ML estimates (not calculations):

compound	space group	system	method	remark	result
Ca4IrPdAu2	P2/m, #10	-	ML-r2SCAN	-	lowest bulk plasmon energy 10 eV
Ti13Bi2Sb2As	P-4	-	ML-r2SCAN	-	ω_max 303 cm^-1
Al2WO6	Pca2_1, #29	-	ML-r2SCAN	-	mean LO phonon frequency ωLO 86 meV
AsF2	P2_1/c, #14	-	ML-r2SCAN+U	-	Poisson ratio 0.26
Y3Au3Zn8	C2/m	-	ML-r2SCAN	-	Young's modulus E 90 GPa
NbTaV2O6	P1	-	ML-r2SCAN+U	-	relative change in magnetic moment per unit volumetric strain, (dM/M)/(dV/V) 0.5
Y4ScCuSbTe2	P-6m2, #187	-	ML-r2SCAN	-	magnon bandwidth 150 meV
SrMoTiO5	C2/c	-	ML-r2SCAN+U shifted to the HSE06 gap	-	photon energy hν at the 10 per micron onset of direct absorption 1.4 eV
C13H10Cl2B2PdS	P-1	-	ML-r2SCAN+rVV10 shifted to the HSE06 gap	-	589 nm refractive index 2.1
YMg2Ir	Pnma, #62	-	ML-r2SCAN	-	g(EF) 0.53 per eV per atom
CsSr2GdSn12S16	P3, #143	-	ML-r2SCAN	-	magnetic polarization J 0.10 T
Ca25NiS24	Immm	-	ML-r2SCAN and r2SCAN+rVV10	-	highest LO frequency of the IR-active modes 345 cm^-1
Ba2Al3AuIn4	P-4m2, #115	-	ML-r2SCAN	-	width of the energy range where the principal components of Re ε differ in sign 0.00 eV
Ca3Zn4Si2	C2/m	-	ML-r2SCAN	-	smallest intraband plasma frequency 2.7 eV
BaSi2Ag2Se6	I-42d, #122	-	ML-r2SCAN+rVV10 and r2SCAN	-	dimensionless Fröhlich coupling strength for electrons 1.0
HoGePt4Rh3W3	P4/mmm, #123	-	ML-PBEsol	4f moments left out	net magnetization 0.00 μB/atom
CsCaHgBr5	C2/c, #15	-	ML-r2SCAN+rVV10	-	energy separation between the two lowest conduction bands 0.9 eV
ORhIrIn	I-4m2, #119	-	ML-r2SCAN	-	interband ε2 at 1.25 eV 21
V3Mg2N	P4_132, #213	-	ML-r2SCAN	-	universal anisotropic index 0.05
Ti6SnMo2	C2/m, #12	-	ML-r2SCAN	-	average sound velocity 3.3 km/s
Ta12V16Mo3W	Cmcm	-	ML-r2SCAN	-	unscreened plasma energy of the conduction electrons 4.5 eV
Ta2CuSi8Pt	P2/m, #10	-	ML-r2SCAN	-	g(EF) 0.24 per eV per atom
BaPb2Ca2F10	I4/mmm	at 300 K	ML-r2SCAN	-	percentage of lattice thermal conductivity from wave-like tunnelling 29
ThIn2Al2	I4/mmm	-	ML-r2SCAN	-	g(EF) 0.55 per eV per atom
LuF3	Pnma	at 300 K	ML-r2SCAN	-	percentage of lattice thermal conductivity from wave-like tunnelling 9
HfTiN	P4/nmm, #129	-	ML-r2SCAN	-	interband ε2 at 3 eV 11
FeZrAsO6	P312, #149	-	ML-r2SCAN+U and HSE06	-	longitudinal piezoelectric g constant maximised over direction 5 mV m/N
Sr3TcRh3Ge2	P-62m, #189	-	ML-r2SCAN	-	highest plasma frequency ωp in any direction 3.6 eV
Y2AuTe	P-62m	-	ML-r2SCAN	-	interband ε2 at 1.5 eV 13
SnPtCO6	P63mc	Bi on C's site	ML-r2SCAN with HSE06 band edges	further charges may be stable	(0/-1) level's depth below the conduction band minimum 1.5 eV
C2H5CaN2O5	Pmm2, #25	-	ML-r2SCAN	-	r2SCAN band gap before spin-orbit correction 3.3 eV
Ba(AsF6)F	P-1	-	ML-r2SCAN+rVV10 and r2SCAN	-	Fröhlich coupling constant α for holes 18